Machine-learning estimates, not calculations

We ran ML-HSE06 on a complex of selenium substituting for oxygen and a zirconium atom occupying a hafnium site in monoclinic HfO2 [P21/c] and found that its binding energy when E_F lies at the conduction band's bottom is 0.26 eV.